Values estimated by a neural network:

Calculations on TiAl(101) deposited on LiF(001) with ML-r2SCAN+rVV10 with HSE06 band edges yield an electron barrier of 5.19 eV.
With ML-r2SCAN meta-GGA, we obtain for hexagonal indium molybdenum sulfide InMo3S3 (P6_3/m) a predicted band gap of 0.00 eV.